## MgScAlHfO$_6$ in #146, H at an interstitial site (H$_{i}$)
an ML model of the study of a defect (r2SCAN, against HSE06's band edges) results
remark: further charges may be stable
defect formation energy (DFE) with E$_F$ at the center of the band gap, under defect-favoring growth conditions: 1.36 eV

## NiAuBi in #216
ML-DFT-HSE06 results
estimated energy gap: 0.00 eV

## zirconium in #194, dilute Zn impurity
ML-DFT-r2SCAN results
solution energy referenced to the solute's elemental chemical potential: -0.14 eV

## LiNb$_{13}$O$_{33}$ (010) surface in #12, from the bulk band edges
ML-DFT-r2SCAN results
ionization energy: 6.88 eV

## CsAcTe$_2$ (21$\bar{3}$1) surface in #166
ML-DFT-r2SCAN results
ionization energy: 4.34 eV

## RaEuCuS3 in Cmcm
ML-DFT-HSE06 results
estimated energy gap: 0.08 eV

## CdZn3Te4 in P-43m, Bi on Zn's site
ML-r2SCAN+rVV10 with HSE06 band edges results
remark: further charges may be stable
(-/0) thermodynamic transition level above the valence band edge: 1.57 eV

## amorphous La$_{0.89}$Ta$_{0.11}$O$_x$N$_y$ (N/(N+O) = 0.2)
ML-r2SCAN with HSE06's shift results
remark: a learned potential made the glass; this method failed a lab check
estimated optical band gap (Tauc): 3.33 eV

## CsAc$_5$Ga$_9$Te$_{11}$ in #49
ML-r2SCAN+rVV10 results
bulk elastic modulus: 36.2 GPa

## ScGeFe$_4$Ga$_2$ in #123
ML-DFT-r2SCAN results
plasma energy: 3.23 eV

## K$_3$Ca$_2$RuO$_6$ in #12
ML-DFT-r2SCAN results
ε$_∞$ (r2SCAN): 4.05

## In(001) on top of Cu$_3$VS$_4$(100)
ML-r2SCAN+rVV10 with HSE06 band edges results
remark: this method failed a lab check
electron injection barrier: 0.64 eV

## face-centered cubic gold, dilute Sr impurity
ML-DFT-r2SCAN results
solution energy referenced to the solute's elemental chemical potential: -1.39 eV

## amorphous Al$_{12}$Ge$_{42}$Se$_{15}$Te$_{31}$
an ML model of a learned potential results
density: 4.87 g/cm³

## P21/m NbSe3(10-1) on I4/mmm Na4OI2(001)
ML-r2SCAN+rVV10 results
remark: this method failed a lab check
work of separation W$_{sep}$: 0.22 J/m2

## GdTaO$_4$(001) on top of BeSe(110), lattice match 2
ML-r2SCAN+rVV10 with HSE06 band edges results
remark: 4f levels left out
E$_v$(GdTaO$_4$) - E$_v$(BeSe): -3.24 eV

## Cu(111) on La2SiO5(100) (X1 oxyorthosilicate structure)
ML-r2SCAN+rVV10 with HSE06 band edges results
electron injection barrier: 2.85 eV

## K$_3$Sr$_2$BiO$_6$ in #12
ML-r2SCANh results
remark: without LO-TO splitting
ω$_{max}$(Γ): 503 1/cm

## Na2AgNbS4 in Fddd
an ML model of an optimally tuned hybrid with spin-orbit coupling results
estimated energy gap: 3.62 eV

## GdFeTeO$_6$ in #65
ML-r2SCAN+U and HSE06 results
static k value: 15.2

## amorphous In54Hf23Ga23 oxide
ML-DFT-r2SCAN results
remark: a learned potential made the glass
ε(0): 16.0

## LaMnBi (021) surface in #63
ML-r2SCAN+rVV10 results
WF: 3.25 eV

## KZnCu$_3$Bi$_2$Sb in #5
ML-DFT-r2SCAN results
plasma energy: 3.62 eV

## Be$_2$GeO$_4$ in #62, O-site vacancy (V$_{O}$), under the most favorable growth conditions for the defect
ML-r2SCAN with HSE06 band edges results
remark: further charges may be stable
E$_{form}$ (E$_F$ at midgap): 1.75 eV